These calculated values have been blurred a little, so none is exact.

In the approximate DFT (r2SCAN) description of the Ag host with Tl solute at T = 900 K, the Gibbs energy of GB segregation is -0.4 eV.
Within the approximate DFT (r2SCAN) approximation, the Gibbs energy of GB segregation for the Rh host with H solute at T = 750 K takes the value about -0.23 eV.
With approximate DFT (r2SCAN), the Gibbs energy of GB segregation for the Ni host with Br solute at T = 500 K is about -0.89 eV.
The Gibbs energy of GB segregation obtained with approximate DFT (r2SCAN) for the Au host with K solute at T = 650 K is -1.02 eV.
Approximate DFT (r2SCAN) Gibbs energy of GB segregation for the Mo host with I solute at T = 600 K: -1.6 eV.
What does approximate DFT (r2SCAN) give for the Gibbs energy of GB segregation of the W host with Au solute at T = 450 K? about -1.6 eV.
The predicted Gibbs energy of GB segregation for the Mo host with C solute at T = 500 K, using approximate DFT (r2SCAN), is -2.21 eV.
In the approximate DFT (r2SCAN) description of Se in Mo at 750 K, the Gibbs energy of GB segregation is -1.33 eV.
The entry for Pt in Pd at 500 K records the approximate DFT (r2SCAN) Gibbs energy of GB segregation as 0.2 eV.
If approximate DFT (r2SCAN) is used for the Co host with Ti solute at T = 650 K, the resulting Gibbs energy of GB segregation is -0.26 eV.
Density functional theory with approximate DFT (r2SCAN) puts the Gibbs energy of GB segregation for the Al host with Sr solute at T = 500 K at about -1.61 eV.
The short answer is that the approximate DFT (r2SCAN) Gibbs energy of GB segregation for the W host with Al solute at T = 400 K is -0.45 eV.
Property: Gibbs energy of GB segregation; system: the W host with Co solute at T = 900 K; approximate DFT (r2SCAN) value: -1.3 eV.
Approximate DFT (r2SCAN) puts the Gibbs energy of GB segregation for iron in hexagonal close-packed cobalt at 500 K at about -0.3 eV.
[approximate DFT (r2SCAN)] The Gibbs energy of GB segregation for copper in hexagonal close-packed cobalt at 600 K is about -0.02 eV.
